Estimates for ideal, clean interfaces

We ran ML-estimated r²SCAN+rVV10 on tetragonal SrZnF4(001) on orthorhombic BiInO3(100) and found that its work of separation is 1.1 J/m². We ran ML-estimated r²SCAN+rVV10 on P3221 SiO2(10-10) on Pnma TlAgTe(100) and found that its work of separation is 1.2 J/m². When Be(0001) bonded to rutile-structured TiO2(110) is calculated with ML-estimated r²SCAN+rVV10 (remark: this method failed a lab check: a work of adhesion's change between two substrates), the work of separation is 1.7 J/m². We ran ML-estimated r²SCAN+rVV10 on cubic LiTl(110) on tetragonal ZrO2(101) (remark: this method failed a lab check: work of separation) and found that its work of separation is 0.8 J/m². When monoclinic TaSe3(001) on cubic NdMg2(110) is calculated with ML-estimated r²SCAN+rVV10, the work of separation is 1.9 J/m². When hexagonal ScB2(10-11) on orthorhombic Mg2SiO4(100) is calculated with ML-estimated r²SCAN+rVV10 (remark: this method failed a lab check: work of separation), the work of separation is 1.2 J/m². When Im-3m Ra(110) on Pnma Ni3B(010) is calculated with ML-estimated r²SCAN+rVV10, the work of separation is 2.4 J/m². We ran ML-estimated r²SCAN+rVV10 on orthorhombic LaScO3(100) on orthorhombic CaZrO3(100) and found that its work of separation is 3.1 J/m². When cubic Ta(111) on TaN(10-11) (P-6m2) is calculated with ML-estimated r²SCAN+rVV10, the work of separation is 5 J/m². We ran ML-estimated r²SCAN+rVV10 on Fddd InOF(101) on F-43m AlSb(110) and found that its work of separation is 1.5 J/m². When hexagonal Zr(0001) on cubic Al(100) is calculated with ML-estimated r²SCAN+rVV10, the work of separation is 3.6 J/m². We ran ML-estimated r²SCAN+rVV10 on rhombohedral PtTe(0001) on cubic Na(110) and found that its work of separation is 1.1 J/m².